Surrogate-model predictions

MgO (space group Fm-3m), Ag on Mg's site next to interstitial Na by estimated HSE06 -> complex binding energy for (Ag$_{Mg}$-Na$_{i}$)$^{2+}$ formed from Ag$_{Mg}^{1+}$ + Na$_{i}^{1+}$ (> 0 is attractive) -0.23 eV
InGaZnO$_4$ (space group P2/m), Ag–Be complex (Ag$_{Zn}$–Be$_{Ga}$), modeled as an ordered alloy by ML-estimated HSE06 -> complex binding energy for Fermi energy at mid-gap (> 0 is attractive) -0.18 eV
beta-Si3N4 (space group P63/m), K on Si's site next to Zr on Si's site by ML-HSE06 -> complex binding energy for (K$_{Si}$-Zr$_{Si}$)$^{1+}$ formed from K$_{Si}^{1+}$ + Zr$_{Si}^{0}$ (> 0 is attractive) 0.68 eV
ZnSe, Nb–P complex (Nb$_{Zn}$–P$_{Se}$) by estimated HSE06 -> complex binding energy for (Nb$_{Zn}$-P$_{Se}$)$^{0}$ formed from Nb$_{Zn}^{1+}$ + P$_{Se}^{1-}$ (> 0 is attractive) 0.76 eV
GaN, Na–vacancy complex (Na$_{Ga}$–V$_{N}$) by ML-predicted HSE06 -> complex binding energy for (Na$_{Ga}$-V$_{N}$)$^{1-}$ formed from Na$_{Ga}^{2-}$ + V$_{N}^{1+}$ (> 0 is attractive) 2.09 eV
theta-Al$_2$O$_3$ (space group C2/m), La–Mg complex (La$_{Al}$–Mg$_{Al}$) by surrogate HSE06 -> complex binding energy for (La$_{Al}$-Mg$_{Al}$)$^{1-}$ formed from La$_{Al}^{0}$ + Mg$_{Al}^{1-}$ (> 0 is attractive) 0.09 eV
monoclinic Ga$_2$O$_3$, Be–Ni complex (Be$_{Ga}$–Ni$_{i}$) by ML-HSE06 -> complex binding energy for (Be$_{Ga}$-Ni$_{i}$)$^{1+}$ formed from Be$_{Ga}^{1-}$ + Ni$_{i}^{2+}$ (> 0 is attractive) 1.75 eV
alpha-quartz SiO$_2$ (space group P3$_2$21), B substitutional on Si paired with interstitial vanadium by ML-predicted HSE06 -> complex binding energy for neutral defects (> 0 is attractive) 5.52 eV
zinc-blende GaAs (space group F-43m), Cd on Ga's site next to Zr on Ga's site by ML-predicted HSE06 -> complex binding energy for (Cd$_{Ga}$-Zr$_{Ga}$)$^{0}$ formed from Cd$_{Ga}^{1-}$ + Zr$_{Ga}^{1+}$ (> 0 is attractive) 0.31 eV
cubic BAs (space group F-43m), Ca–Mn complex (Ca$_{B}$–Mn$_{i}$) by surrogate HSE06 -> complex binding energy for Fermi energy at the valence band edge (> 0 is attractive) 0.5 eV
C (space group Fd-3m), Be–F complex (Be$_{C}$–F$_{i}$) by surrogate HSE06 -> complex binding energy for neutral defects (> 0 is attractive) 3.58 eV
2H-MoS$_2$, Be–Be complex (Be$_{Mo}$–Be$_{Mo}$) by ML-estimated HSE06 -> complex binding energy for (Be$_{Mo}$-Be$_{Mo}$)$^{0}$ formed from Be$_{Mo}^{0}$ + Be$_{Mo}^{0}$ (> 0 is attractive) 1.3 eV